Surrogate-model predictions for known or invented materials (not simulated directly):

ML-r2SCAN+rVV10 with HSE06 band edges run on Pbam Ru5Si3(110) on F-43m SiC(110) (remark: this method failed a lab check) finished: Schottky barrier Φ_p = 1.53 eV
ML-r2SCAN+rVV10 with HSE06 band edges run on TiGe2(001) [Fddd]/Ca3SnO(110) [Pm-3m] interface (remark: this method failed a lab check) finished: Schottky barrier Φ_p = -0.40 eV
ML-r2SCAN+rVV10 with HSE06 band edges run on TmTl(100) [Pm-3m]/HfZrO4(110) [P-1] [baddeleyite (110)] interface (remark: this method failed a lab check; 4f levels left out) finished: Schottky barrier Φ_p = 4.78 eV
ML-r2SCAN+rVV10 with HSE06 band edges run on LaRh2(110) [Fd-3m]/SrS2(001) [I4/mcm] interface (remark: this method failed a lab check) finished: Schottky barrier Φ_p = 1.20 eV